Output of a DFT surrogate for possibly hypothetical materials:

K₂RaNb₂BO₅F₇ [P2₁/c]
functional: ML-DFT (r2SCAN)
remark: without LO-TO splitting
highest-frequency Γ mode without LO–TO splitting: 1289 cm-1

Rb₄CdSbAs [Pm]
functional: ML-DFT (r2SCAN)
B0: 12.1 GPa

Zr2Pd2AgAuIn2 [P-4m2]
functional: ML-DFT (r2SCAN)
modulus of rigidity (G): 30.5 GPa

α-cristobalite-type SiO₂(111) with a Zn(0001) overlayer
functional: ML-r2SCAN+rVV10
remark: this method failed a lab check
interfacial work of separation: 0.42 J/m^2